Estimates for ideal, clean interfaces

## PrCd(111) [Pm-3m]/VIr3(110) [Pm-3m]
estimated r2SCAN+rVV10 results
work of separation: 3.99 J/m²

## La(111) on ZrSiO4(101) (zircon structure)
estimated r2SCAN+rVV10 results
remark: this method failed a lab check: a work of adhesion's change between two substrates
work of separation: 1.85 J/m²

## YCu5(10-10) [P6/mmm]/MoS2(0001) [P6_3/mmc]
estimated r2SCAN+rVV10 results
remark: this method failed a lab check: work of separation
work of separation: 1.42 J/m²

## W(110) [Im-3m]/PrN(100) [Fm-3m]
estimated r2SCAN+rVV10 results
remark: this method failed a lab check: work of separation
work of separation: 2.46 J/m²

## BeSe(100) [F-43m]/ZrO2(001) [P4_2/nmc]
estimated r2SCAN+rVV10 results
work of separation: 2 J/m²

## SrHg(110) [Pm-3m]/Cu2S(100) [P4_32_12]
estimated r2SCAN+rVV10 results
remark: this method failed a lab check: work of separation
work of separation: 1.88 J/m²

## Mo2C(010) [Pbcn]/SrSn(010) [Cmcm]
estimated r2SCAN+rVV10 results
work of separation: 2.09 J/m²

## Ti5Se4(100) [I4/m]/ZrAl3(101) [I4/mmm]
estimated r2SCAN+rVV10 results
work of separation: 1.38 J/m²

## Pt(100) [Fm-3m]/HfO2(100) [Pca2_1]
estimated r2SCAN+rVV10 results
remark: this method failed a lab check: work of separation
work of separation: 1.53 J/m²

## MoN(10-10) [P6_3mc]/ThOSe(001) [P4/nmm]
estimated r2SCAN+rVV10 results
remark: this method failed a lab check: work of separation
work of separation: 0.77 J/m²

## R-3m Bi2Te2Se(0001) on P-3m1 CaZn2As2(10-11)
estimated r2SCAN+rVV10 results
work of separation: 0.42 J/m²

## Cr3C2(001) [Pnma]/ZnGeP2(100) [I-42d]
estimated r2SCAN+rVV10 results
remark: this method failed a lab check: work of separation
work of separation: 3.06 J/m²

## Pnma MoO3(100) on I-42m Cu2ZnGeS4(001)
estimated r2SCAN+rVV10 results
work of separation: 0.59 J/m²

## TiTc(100) [Pm-3m]/LaMg2(100) [Fd-3m]
estimated r2SCAN+rVV10 results
work of separation: 3.37 J/m²

## ZrB2(10-11) [P6/mmm]/RhSi(100) [P2_13]
estimated r2SCAN+rVV10 results
work of separation: 3.6 J/m²

## Ir3Si(101) [I4/mcm]/Mo2B(211) [I4/mcm]
estimated r2SCAN+rVV10 results
work of separation: 5.22 J/m²

## Fe3O4(100) [Fd-3m]/ScAs(100) [Fm-3m]
estimated r2SCAN+rVV10 results
work of separation: 1.51 J/m²

## Pd(001) on ZnTiO3(10−14) (ilmenite structure)
estimated r2SCAN+rVV10 results
remark: this method failed a lab check: a work of adhesion's change between two substrates
work of separation: 1.24 J/m²

## I4/mcm Mo5Si3(100) on Fm-3m NdSe(100)
estimated r2SCAN+rVV10 results
work of separation: 2.3 J/m²

## Ca2SiO4(010) [Pnma]/SiO2(10-10) [P3_221]
estimated r2SCAN+rVV10 results
work of separation: 3.03 J/m²

## Ce(111) bonded to zircon-type ZrSiO4(100)
estimated r2SCAN+rVV10 results
remark: this method failed a lab check: a work of adhesion's change between two substrates
work of separation: 1.62 J/m²

## Fe4N(100) [Pm-3m]/CaHBr(001) [P4/nmm]
estimated r2SCAN+rVV10 results
remark: this method failed a lab check: work of separation
work of separation: 0.43 J/m²

## V(100) [Im-3m]/OsAl2(001) [I4/mmm]
estimated r2SCAN+rVV10 results
remark: this method failed a lab check: work of separation
work of separation: 3.18 J/m²

## VN(100) [Fm-3m]/Te(10-10) [P3_121]
estimated r2SCAN+rVV10 results
remark: this method failed a lab check: work of separation
work of separation: 0.74 J/m²

## CdS(110) [F-43m]/GaF3(01-12) [R-3c]
estimated r2SCAN+rVV10 results
work of separation: 0.4 J/m²

## LaPt2(110) [Fd-3m]/Bi2S3(100) [Pnma]
estimated r2SCAN+rVV10 results
remark: this method failed a lab check: work of separation
work of separation: 1.53 J/m²

## NbAs2(001) [C2/m]/YCu5(11-21) [P6/mmm]
estimated r2SCAN+rVV10 results
work of separation: 2.87 J/m²

## ZrW2(100) [Fd-3m]/NbSb2(001) [C2/m]
estimated r2SCAN+rVV10 results
work of separation: 3.94 J/m²

## Zn(0001) on Si2N2O(010) (sinoite structure)
estimated r2SCAN+rVV10 results
remark: this method failed its lab check
work of separation: 1.19 J/m²

## Fe3Si(100) [Fm-3m]/CuAu(001) [P4/mmm]
estimated r2SCAN+rVV10 results
work of separation: 4.25 J/m²

## Cmcm Fe3Al2Si4(010) on P2/c ScNbO4(110)
estimated r2SCAN+rVV10 results
remark: this method failed a lab check: work of separation
work of separation: 1.62 J/m²

## CuAl2(101) [I4/mcm]/LuPd(100) [Pm-3m]
estimated r2SCAN+rVV10 results
work of separation: 3.1 J/m²